Estimated by a model fitted to DFT

We ran ML-estimated r2SCAN on the Mn_Mg-V_Mg pair carrying total charge -2 in MgO (space group Fm-3m) (rock-salt) and found that its migration energy is 1.99 eV.
When Ti in interstitial configuration carrying total charge +2 in WSe2 (space group P63/mmc) (bulk 2H) is calculated with ML-r2SCAN, the migration energy is 1.48 eV.
We ran estimated HSE06 on Si on interstitial sites [-1] in zinc-blende BAs and found that its energy barrier for diffusion (excluding formation) is 1.34 eV.
When Bi migration by the interstitial mechanism in HfO2 (space group Pca21) (polar orthorhombic, charge -1) is calculated with ML-estimated r2SCAN, the migration barrier is 1.15 eV.
When Br_N–V_N pair with charge +1 in wurtzite AlN is calculated with ML-r2SCAN, the hopping barrier for long-range diffusion is 5.01 eV.
We ran ML-predicted r2SCAN on Ti in interstitial configuration [+2] in ZnSe (space group F-43m) (zinc-blende) and found that its hopping barrier for long-range diffusion is 1.05 eV.
When interstitially diffusing Te [+4] in GeO2 (rutile) is calculated with ML-predicted r2SCAN, the activation energy for migration is 2.2 eV.
We ran ML-estimated r2SCAN on migration of interstitial Al in TiO2 (space group I41/amd) (anatase, charge +1) and found that its migration barrier is 1.37 eV.
We ran ML-predicted HSE06 hybrid DFT on interstitial vanadium diffusion in YOF (space group R-3m) (rhombohedral, +2 charge state) and found that its migration barrier is 1.92 eV.
We ran ML-r2SCAN on the Co interstitial with charge +2 in Al2O3 (θ-phase) and found that its migration barrier is 0.46 eV.
When mobile interstitial Ge, q = +4 in bixbyite In2O3 is calculated with ML-estimated r2SCAN, the migration enthalpy is 1.5 eV.
We ran ML-estimated HSE06 on Be migration by the interstitial mechanism in GaP (space group F-43m) (zinc-blende, charge +2) and found that its migration barrier is 0.84 eV.
We ran ML-estimated r2SCAN on the +2 state of Ta(i) in GaSb (zinc-blende) and found that its kinetic barrier to long-range diffusion is 1.62 eV.
We ran estimated HSE06 on substitutional Ca on the Zr sublattice diffusing with a Zr vacancy in the -6 charge state in ZrO2 (space group P21/c) (monoclinic) and found that its migration barrier is 2.57 eV.
When substitutional Ag on the N sublattice diffusing with a N vacancy in ZrN (space group Fm-3m) (rock-salt) is calculated with ML-estimated r2SCAN, the migration barrier is 3.71 eV.
We ran ML-predicted r2SCAN on Re(Ga) diffusing via V(Ga) [-1] in Ga2O3 (β-phase) and found that its rate-limiting migration barrier is 3.14 eV.
When Co_i with charge +2 in SiGe (ordered zinc-blende) is calculated with surrogate r2SCAN, the migration barrier is 0.64 eV.
When F_As–V_As pair [+3] in GaAs (zinc-blende) is calculated with ML-predicted HSE06, the diffusion barrier is 2.2 eV.
When vacancy-mediated Se_O (V_O partner) in the 0 charge state in ZrSiO4 (space group I41/amd) (zircon-type) is calculated with ML-r2SCAN, the energy barrier for diffusion (excluding formation) is 4.06 eV.
When the +1 state of As on the Be site paired with a Be vacancy in BeO (space group P63mc) (wurtzite) is calculated with ML-predicted r2SCAN, the migration barrier is 2.59 eV.
We ran estimated r2SCAN on B substituting Ca and migrating via a Ca vacancy [-1] in fluorite CaF2 and found that its migration energy is 1.38 eV.
We ran surrogate r2SCAN on the interstitial Hf atom in charge state +4 in Si2N2O (space group Cmc21) (orthorhombic) and found that its migration barrier is 1.52 eV.
We ran surrogate r2SCAN on the +2 state of substitutional Br on the Si sublattice diffusing with a Si vacancy in Si (diamond-cubic) and found that its migration barrier is 2.14 eV.
When interstitially diffusing C carrying total charge +2 in Ge (diamond-cubic) is calculated with surrogate HSE06, the rate-limiting migration barrier is 0.74 eV.
We ran estimated r2SCAN on the interstitial N atom in the -3 charge state in 4H-SiC and found that its long-range migration barrier is 2.55 eV.
We ran estimated r2SCAN on Te atom at an interstitial site in charge state +2 in diamond and found that its migration barrier is 5.99 eV.
We ran ML-estimated r2SCAN on migration of interstitial C in CdTe (space group F-43m) (zinc-blende, charge -1) and found that its energy barrier for diffusion (excluding formation) is 0.79 eV.
When As on the O site paired with a O vacancy carrying total charge -1 in Y2O3 (space group Ia-3) (bixbyite) is calculated with surrogate r2SCAN, the energy barrier for diffusion (excluding formation) is 2.98 eV.
When Pd atom at an interstitial site in charge state +2 in BN (hexagonal) is calculated with ML-predicted HSE06, the diffusion barrier is 0.43 eV.
When interstitial magnesium diffusion in SnO (space group P4/nmm) (tetragonal, charge +2) is calculated with surrogate r2SCAN, the kinetic barrier to long-range diffusion is 0.68 eV.
We ran ML-predicted r2SCAN on S on the Rh site paired with a Rh vacancy in fcc Rh and found that its migration energy is 1.2 eV.
When diffusing Pd interstitials carrying total charge 0 in rhombohedral LaAlO3 is calculated with estimated r2SCAN, the kinetic barrier to long-range diffusion is 1.16 eV.